Estimated by a model fitted to DFT

Compound  Space group  Case  Functional  Remark  Result
cassiterite (SnO2)  -  nearest-neighbour pair of Ca on the Sn sublattice and Ta at a site normally held by Sn  ML-estimated HSE06  shallow levels aren't counted  thermodynamic charge transition level (+1/0) from the valence band 0.46 eV
C  Fd-3m  interstitial Cr atom in the +1 charge state, diamond-cubic  ML-estimated HSE06  -  migration barrier 1.55 eV
beta-Ga2O3  -  interstitial nitrogen beside a Mg_Ga substitution  ML-HSE06  -  binding energy in the neutral charge state 2.36 eV
tetragonal SrTiO3  -  Si in place of one Sr atom beside Ga substituting for Sr  surrogate HSE06  shallow levels aren't counted  position of the +1/-1 level above the VBM 3.15 eV
Hf0.5Zr0.5O2 in hafnia's polar orthorhombic form, with Hf and Zr in alternate (001) planes  -  nearest-neighbour pair of Zr occupying one O site and one Sr atom in place of a host Hf atom  ML-predicted HSE06  shallow levels aren't counted  +2/0 transition level relative to the CBM (downward) 2.09 eV
TiC  -  He_i, rock-salt  ML-predicted r2SCAN  -  migration barrier 1.43 eV
wurtzite BeO  P63mc  nearest-neighbour configuration of substitutional Ge on the Be site and the C_Be substitutional defect  ML-estimated HSE06  -  energy lowering upon pairing, C_Be(+2) + Ge_Be(+2) → C_Be–Ge_Be(+4) -2.38 eV
zinc-blende GaAs  -  Mo substituting for Ga next to N occupying one As site  ML-estimated HSE06  -  binding energy of the complex formed via Mo_Ga(0) + N_As(0) → Mo_Ga–N_As(0) 0.45 eV